Crystal  Space group  System  Method  Remark  Result
GaHf2O4  Pmn21  -  ML-r²SCAN  -  electron-phonon resistivity at 300 K 42 uOhm cm
Sc₆Hf₂₀SiGe₁₄  P4mm  -  ML-r²SCAN  -  bulk modulus B_0 123 GPa
α-Mg₃Sb₂  -  point defect Beᵢ, at the chemical potential limit most favorable to the defect  ML-r²SCAN+rVV10 with HSE06 band edges  further charges may be stable  formation energy with the Fermi level at midgap 1.3 eV
TiCrScGa  F-43m  -  ML-r²SCAN  -  formation energy per atom -0.3 eV atom⁻¹
La12Mg3V3In2Fe9  P4/mmm  -  ML-r²SCAN  -  plasma frequency 2.1 eV
CsHPuO₃  P2₁/c  -  ML-r²SCAN+rVV10  -  estimated energy gap 0.9 eV
Y₃GaB₂(101̄2) surface  P3̄m1  -  ML-r²SCAN  -  WF 3.0 eV
interface of MgS with ZnSe₁₋ₓTeₓ (x = 0.75) (substrate: Si₀.₀₃Ge₀.₉₇(001))  -  -  ML-HSE06 + spin-orbit coupling  this method failed a lab check  conduction band lineup (ZnSe₀.₂₅Te₀.₇₅ measured from MgS) -0.1 eV
β-Al1.25Ga0.75O3/β-Ga2O3 on β-In2O3(010)  -  -  an ML model of a dielectric-dependent hybrid + spin-orbit coupling  this method failed a lab check  valence band lineup (β-Al₁.₂₅Ga₀.₇₅O₃ measured from β-Ga₂O₃) -0.1 eV
Ba₆Rb₁₀Si₂As₃P₇  P1̄  -  ML-r²SCAN+rVV10  -  hole effective mass m_p* 3 m_0
In2W3O12  R32  -  ML-HSE  -  estimated energy gap 6.0 eV
WSi₂ (110)/single-layer GeS  -  -  ML-r²SCAN+rVV10 with HSE06 band edges  this method failed a lab check  Schottky barrier Φ_n 0.9 eV